# Learned estimates of DFT results (not simulated directly)

CaSiN<sub>2</sub> in Pna2<sub>1</sub>, #33, N vacancy defect (Vac<sub>N</sub>)
functional: ML-r²SCAN with HSE06 band edges
remark: further charges may be stable
(+/0) defect level above the top of the valence band: 3.29 eV

Ca2V2O7 in P21/c, interstitial V
functional: ML-HSE06 hybrid DFT
remark: further charges may be stable
(+/0) defect level above the top of the valence band: 3.53 eV

AlGaAg<sub>2</sub>S<sub>4</sub> in I-4, #82, substitutional Si on the Ga site (Si<sub>Ga</sub>)
functional: ML-HSE06 hybrid DFT
remark: further charges may be stable
(+/0) defect level above the top of the valence band: 2.65 eV

MgSiN<sub>2</sub> in Pna2<sub>1</sub>, #33, substitutional Fe on the Mg site (Fe<sub>Mg</sub>)
functional: ML-HSE06 hybrid DFT
remark: further charges may be stable
(+/0) defect level above the top of the valence band: 1.73 eV

WO<sub>8</sub>N<sub>2</sub> in C2/m, #12, Li in an interstitial position (Li<sub>i</sub>)
functional: ML-HSE06 hybrid DFT
remark: further charges may be stable
(+/0) defect level above the top of the valence band: 2.94 eV

Y<sub>2</sub>O<sub>3</sub> in Pnma, #62, substitutional N on the O site (N<sub>O</sub>)
functional: ML-HSE06 hybrid DFT
remark: further charges may be stable
(+/0) defect level above the top of the valence band: 1.83 eV

ThBa₂Li₂S₅ in C2/m, Li_Ba
functional: ML-DD-RSH-CAM
remark: further charges may be stable
(+/0) defect level above the top of the valence band: 0.71 eV

Be4Si4SbAs7 in P1, Sc on Sb's site
functional: ML-r²SCAN with HSE06 band edges
remark: further charges may be stable
(+/0) defect level above the top of the valence band: 0.22 eV

CaS<sub>3</sub> in P-42<sub>1</sub>m, #113, substitutional N on the S site (N<sub>S</sub>)
functional: ML-HSE06 hybrid DFT
remark: further charges may be stable
(+/0) defect level above the top of the valence band: 0.62 eV

Cu2CdSiTe2Se2 in Fmm2, Ru on Cu's site
functional: ML-HSE06 hybrid DFT
remark: further charges may be stable
(+/0) defect level above the top of the valence band: 0.53 eV

InCuBa<sub>2</sub>S<sub>4</sub> in P-4m2, #115, In interstitial (In<sub>i</sub>)
functional: ML-r²SCAN with HSE06 band edges
remark: further charges may be stable
(+/0) defect level above the top of the valence band: 1.83 eV

SnSr<sub>2</sub> in Pnma, #62, substitutional vanadium on the Sr site
functional: ML-r²SCAN with HSE06 band edges
remark: further charges may be stable
(+/0) defect level above the top of the valence band: 0.09 eV

HfSr<sub>2</sub>S<sub>4</sub> in Pbca, #61, Sr-on-S antisite (Sr<sub>S</sub>)
functional: ML-DD-RSH-CAM
remark: further charges may be stable
(+/0) defect level above the top of the valence band: 2.90 eV

HgCdS2 in Pna21, interstitial H
functional: ML-r²SCAN+rVV10 with HSE06 band edges
remark: further charges may be stable
(+/0) defect level above the top of the valence band: 1.31 eV

GaAgS<sub>2</sub> in I-42d, #122, S-on-Ga antisite (S<sub>Ga</sub>)
functional: ML-r²SCAN+rVV10 with HSE06 band edges
remark: further charges may be stable
(+/0) defect level above the top of the valence band: 0.51 eV

PtScSb in F-43m, #216, substitutional Te on the Sb site (Te<sub>Sb</sub>)
functional: ML-r²SCAN with HSE06 band edges
remark: further charges may be stable
(+/0) defect level above the top of the valence band: 0.89 eV

Al<sub>2</sub>ZnSrS<sub>5</sub> in I4/mcm, #140, Al interstitial (Al<sub>i</sub>)
functional: ML-HSE06 hybrid DFT
remark: further charges may be stable
(+/0) defect level above the top of the valence band: 3.13 eV

Tb<sub>2</sub>SrS<sub>4</sub> in Pnma, #62, Sr interstitial (Sr<sub>i</sub>)
functional: ML-r²SCAN+rVV10 with HSE06 band edges
remark: further charges may be stable; 4f levels left out
(+/0) defect level above the top of the valence band: 2.58 eV

BiAl2Se4 in P4/nnc, As on Se's site
functional: ML-r²SCAN+rVV10 with HSE06 band edges
remark: further charges may be stable
(+/0) defect level above the top of the valence band: 0.60 eV

Sr<sub>3</sub>B<sub>2</sub>S<sub>6</sub> in C2/c, #15, Sr interstitial (Sr<sub>i</sub>)
functional: ML-HSE06 hybrid DFT
remark: further charges may be stable
(+/0) defect level above the top of the valence band: 2.66 eV

BeTe in P6<sub>3</sub>mc, #186, H in an interstitial position (H<sub>i</sub>)
functional: ML-r²SCAN with HSE06 band edges
remark: further charges may be stable
(+/0) defect level above the top of the valence band: 0.66 eV

Zn<sub>4</sub>CdTe<sub>4</sub>S in Imm2, #44, substitutional Al on the Zn site (Al<sub>Zn</sub>)
functional: ML-r²SCAN+rVV10 with HSE06 band edges
remark: further charges may be stable
(+/0) defect level above the top of the valence band: 2.00 eV

ZnKN in P6<sub>3</sub>/mmc, #194, N-on-Zn antisite (N<sub>Zn</sub>)
functional: ML-HSE06 hybrid DFT
remark: further charges may be stable
(+/0) defect level above the top of the valence band: 0.97 eV

GeO<sub>2</sub> in Pbcn, #60, substitutional As on the Ge site (As<sub>Ge</sub>)
functional: ML-DD-RSH-CAM
remark: further charges may be stable
(+/0) defect level above the top of the valence band: 5.05 eV

In<sub>2</sub>ZnO<sub>4</sub> in Fd-3m, #227, H in an interstitial position (H<sub>i</sub>)
functional: ML-r²SCAN with HSE06 band edges
remark: further charges may be stable
(+/0) defect level above the top of the valence band: 2.92 eV

MgZn3S4 in P-43m, Pd on Mg's site
functional: ML-r²SCAN with HSE06 band edges
remark: further charges may be stable
(+/0) defect level above the top of the valence band: 0.69 eV

Hf<sub>2</sub>N<sub>2</sub>S in P-3m1, #164, substitutional F on the S site (F<sub>S</sub>)
functional: ML-r²SCAN with HSE06 band edges
remark: further charges may be stable
(+/0) defect level above the top of the valence band: 1.76 eV

Mo<sub>4</sub>La<sub>3</sub>O<sub>16</sub>F in P-1, #2, H in an interstitial position (H<sub>i</sub>)
functional: ML-r²SCAN with HSE06 band edges
remark: further charges may be stable
(+/0) defect level above the top of the valence band: 3.85 eV

PrOCl in P4/nmm, #129, O vacancy defect (Vac<sub>O</sub>)
functional: ML-r²SCAN+rVV10 with HSE06 band edges
remark: further charges may be stable; 4f levels left out
(+/0) defect level above the top of the valence band: 4.14 eV

InAlN2 in I-42d, Sn on In's site
functional: ML-r²SCAN with HSE06 band edges
remark: further charges may be stable
(+/0) defect level above the top of the valence band: 2.56 eV

ordered GaAs<sub>0.875</sub>P<sub>0.125</sub> in F-43m, #216, P interstitial (P<sub>i</sub>)
functional: ML-r²SCAN+rVV10 with HSE06 band edges
remark: further charges may be stable
(+/0) defect level above the top of the valence band: 0.39 eV

AlLiO<sub>2</sub> in R-3m, #166, O interstitial (O<sub>i</sub>)
functional: ML-r²SCAN with HSE06 band edges
remark: further charges may be stable
(+/0) defect level above the top of the valence band: 1.28 eV